# Properties predicted by machine learning for known or invented materials (not calculations)

When GaP(110) with a TaSi2 overlayer is calculated with ML-r²SCAN, the interface energy per unit area is 1.5 J/m2.

We ran ML-r2SCAN+rVV10 on R-3m RbLaS2(0001) on F-43m GaN(110) (remark: this method failed a lab check) and found that its work of separation per unit area is 0.3 J/m2.

When the In(101)/orthorhombic perovskite-structured CaSnO3(001) interface is calculated with ML-r2SCAN+rVV10 with HSE06 band edges, the Schottky barrier Φ_n is 0.6 eV.

When P-3m1 ZrS2(0001) on P-3m1 CaMg2Bi2(0001), fit 2 is calculated with ML-r2SCAN+rVV10 with HSE06 band edges, the valence band discontinuity ΔE_v (positive if higher in ZrS2) is -1.8 eV.

We ran ML-r²SCAN on a-Sn0.55Ge0.28In0.1Hf0.07O1.95 (remark: a learned potential made the glass) and found that its static relative permittivity is 13.

We ran ML-r²SCAN on a dilute Sn solute in Zn [Im-3m] and found that its solution energy E_sol (elemental solute reference) is 0.9 eV.

When NbRh6Sn6 [P6/mmm] is calculated with ML-r²SCAN, the bulk elastic modulus is 163 GPa.

When the (10-12) face of Ce2HfSc8C7N [P-3m1] is calculated with ML-r²SCAN, the DFT-r2SCAN adsorption energy of atomic sulfur is -3.8 eV.